Surrogate-model predictions

compound; method; remark; work of separation [J/m2]
RbDyS2(10-11) (R-3m) covered by MnGa(001) (P4/mmm); surrogate r2SCAN+rVV10; this method failed a lab check: work of separation; 1.2
OsP2(010) (Pnnm) covered by HfTe3(001) (P2_1/m); surrogate r2SCAN+rVV10; this method failed a lab check: work of separation; 0.68
TaSb2(10-1) (C2/m) covered by Ir3Si(001) (I4/mcm); surrogate r2SCAN+rVV10; -; 2.79
Cu2ZnSiTe4(001) (I-42m) covered by SiC(100) (F-43m); surrogate r2SCAN+rVV10; -; 2.58